# Machine-learning estimates for materials that may not exist (not simulated directly)

[ML-r2SCAN+rVV10] Fm3̄m Pt(110)/R3̄m GeBi₂Te₄(0001) junction, coincidence cell 2 (remark: this method failed a lab check): ideal work of separation = 2.1 J/m^2
[ML-r2SCAN+rVV10 with HSE06 band edges] P2/c Lu₂WO₆(001) on R3m GeTe(112̄0): valence band lineup (Lu₂WO₆ measured from GeTe) = -4.1 eV
[ML-DFT (r2SCAN)] TmPO₄ (I4₁/amd): static dielectric constant = 8
[ML-HSE06+SOC] GaAsP (P fraction 0.3125)–In₀.₁₈₇₅Ga₀.₈₁₂₅As₀.₇₅Sb₀.₂₅ heterointerface grown on AlAs₀.₆₈₇₅P₀.₃₁₂₅(001) (remark: this method failed a lab check): conduction band lineup (In₀.₁₈₇₅Ga₀.₈₁₂₅As₀.₇₅Sb₀.₂₅ measured from GaAs₀.₆₈₇₅P₀.₃₁₂₅) = -0.3 eV
[ML-HSE06+SOC] AlGaAs (Al fraction 0.25)–Al₀.₈₇₅Ga₀.₁₂₅As₀.₇₅Sb₀.₂₅ heterointerface grown on GaAs(001) (remark: this method failed a lab check): conduction band lineup (Al₀.₈₇₅Ga₀.₁₂₅As₀.₇₅Sb₀.₂₅ measured from Al₀.₂₅Ga₀.₇₅As) = -0.1 eV
[ML-r2SCAN+U+rVV10] Cs4FeRuO6 (C2), (100) surface: VBM depth below vacuum = 2.0 eV
[ML-r2SCAN+U] Ba4CrTa3O12 (Im-3m) (remark: without LO-TO splitting): maximum zone-center phonon frequency (no LO-TO splitting) = 744 1/cm
[ML-r2SCAN+rVV10] Cs2RbMg3F9 (R-3m): effective mass of electrons = 0.5 m0